formula  space group  method  result
Ca3Fe2In2  Cmmm  ML-r2SCAN  Poisson ratio 0.252
ScSe(100) deposited on Cu2GeTe3(010)  -  ML-r²SCAN+rVV10  shortest distance across 2.71 Å